Estimated by a model fitted to DFT

| crystal | space group | system | theory | remark | result |
|---|---|---|---|---|---|
| YOF | R-3m | Na migration by the vacancy mechanism, rhombohedral, on Y's site, paired with a vacancy of Y, charge -5 | ML-r2SCAN meta-GGA | - | migration barrier 2.67 eV |
| tetragonal GeO$_{2}$ | - | $\mathrm{Cd_{Ge}}$–$\mathrm{Si_{Ge}}$ | estimated HSE06 hybrid DFT | shallow levels aren't counted | transition level above valence band (-1/-2) 1.36 eV |
| monoclinic ordered Hf$_{0.5}$Zr$_{0.5}$O$_{2}$ | Pc, No. 7 | $\mathrm{La_{Hf}}$–$\mathrm{W_{Zr}}$, long-range-ordered alloy | ML-HSE06 hybrid DFT | - | binding energy (positive if they attract) (La_Hf(0) + W_Zr(+2) → La_Hf–W_Zr(+2)) 0.3 eV |
| cubic C | Fd$\bar{3}$m, No. 227 | $\mathrm{Mg_{C}}$–$\mathrm{Zn_{C}}$ | ML-predicted HSE06 hybrid DFT | - | binding energy (positive if they attract) (Fermi level at mid-gap) 5.22 eV |
| cassiterite (SnO$_{2}$) | - | $\mathrm{S_{O}}$–$\mathrm{V_{O}}$ | surrogate HSE06 hybrid DFT | - | binding energy (positive if they attract) (S_O(0) + v_O(+2) → S_O–v_O(+2)) 0.72 eV |
| GaP | - | N–vacancy pair moving on the P sublattice, charge state -1 | surrogate HSE06 hybrid DFT | - | migration barrier 2.68 eV |
| bixbyite In$_{2}$O$_{3}$ | Ia$\bar{3}$, No. 206 | $\mathrm{Na_{In}}$–$\mathrm{S_{O}}$ | ML-HSE06 hybrid DFT | shallow levels aren't counted | transition level above valence band (+2/0) 1.79 eV |
| Ge | - | $\mathrm{Te_{Ge}}$–$\mathrm{H_{i}}$ | ML-HSE06 hybrid DFT | - | binding energy (positive if they attract) (Te_Ge(+2) + H_i(-1) → Te_Ge–H_i(+1)) 1.3 eV |
| wurtzite BeO | P63mc | Ga on Be's site next to Hf on Be's site | ML-HSE06 hybrid DFT | - | binding energy (positive if they attract) (Ga_Be(+1) + Hf_Be(+2) → Ga_Be–Hf_Be(+3)) -1.38 eV |
| GaAs | - | $\mathrm{O_{As}}$–$\mathrm{Ti_{Ga}}$ | surrogate HSE06 hybrid DFT | - | binding energy (positive if they attract) (between neutral defects) 0.94 eV |
| ZnO | - | $\mathrm{N_{O}}$–$\mathrm{Cr_{i}}$ | estimated HSE06 hybrid DFT | - | binding energy (positive if they attract) (N_O(-1) + Cr_i(+1) → N_O–Cr_i(0)) 1.05 eV |
| cubic Sc$_{2}$O$_{3}$ | Ia$\bar{3}$, No. 206 | C hopping between interstitial positions, bixbyite, charge state 0 | estimated r2SCAN meta-GGA | - | migration barrier 2.33 eV |
| hexagonal SiC | P6$_{3}$mc, No. 186 | As–vacancy pair moving on the C sublattice, 4H, charge state 0 | surrogate r2SCAN meta-GGA | - | migration barrier 4.02 eV |
| 2H-MoS$_{2}$ | P6$_{3}$/mmc, No. 194 | $\mathrm{Sc_{Mo}}$–$\mathrm{Fe_{i}}$ | ML-predicted HSE06 hybrid DFT | - | binding energy (positive if they attract) (Sc_Mo(-1) + Fe_i(+2) → Sc_Mo–Fe_i(+1)) 1.3 eV |
| Si | - | $\mathrm{F_{i}}$–$\mathrm{Mn_{i}}$ | estimated HSE06 hybrid DFT | - | binding energy (positive if they attract) (F_i(-1) + Mn_i(+1) → F_i–Mn_i(0)) 1.3 eV |
| ferroelectric orthorhombic HfO$_{2}$ | - | $\mathrm{Cd_{Hf}}$–$\mathrm{O_{i}}$ | estimated HSE06 hybrid DFT | shallow levels aren't counted | transition level above valence band (+2/0) 0.84 eV |
| β-Ga$_{2}$O$_{3}$ | - | $\mathrm{Li_{i}}$–$\mathrm{Mn_{i}}$ | ML-HSE06 hybrid DFT | - | binding energy (positive if they attract) (between neutral defects) 0.17 eV |
| MgO | Fm-3m | Pt migration by the interstitial mechanism, rock-salt, charge +2 | surrogate HSE06 hybrid DFT | - | migration barrier 1.26 eV |
| h-BN | P63/mmc | interstitial Li next to interstitial Li | ML-predicted HSE06 hybrid DFT | shallow levels aren't counted | transition level below conduction band (+2/0) 2.28 eV |
| beta-Si$_{3}$N$_{4}$ | P6$_{3}$/m, No. 176 | $\mathrm{Ga_{Si}}$–$\mathrm{V_{Si}}$ | surrogate HSE06 hybrid DFT | shallow levels aren't counted | transition level below conduction band (+1/0) 5.6 eV |
| hexagonal La$_{2}$O$_{3}$ | P$\bar{3}$m1, No. 164 | $\mathrm{Cu_{i}}$–$\mathrm{O_{i}}$ | ML-HSE06 hybrid DFT | shallow levels aren't counted | transition level above valence band (0/-1) 2.3 eV |
| corundum (Al$_{2}$O$_{3}$) | - | $\mathrm{La_{Al}}$–$\mathrm{Cu_{i}}$ | ML-predicted HSE06 hybrid DFT | shallow levels aren't counted | transition level above valence band (+1/-1) 7.01 eV |
| rhombohedral perovskite LaAlO$_{3}$ | - | $\mathrm{Si_{Al}}$–$\mathrm{Ti_{Al}}$ | ML-predicted HSE06 hybrid DFT | - | binding energy (positive if they attract) (Si_Al(+1) + Ti_Al(0) → Si_Al–Ti_Al(+1)) 0.08 eV |
| α-quartz SiO$_{2}$ | - | $\mathrm{Sn_{Si}}$–$\mathrm{K_{i}}$ | estimated HSE06 hybrid DFT | shallow levels aren't counted | transition level above valence band (+1/-1) 4.98 eV |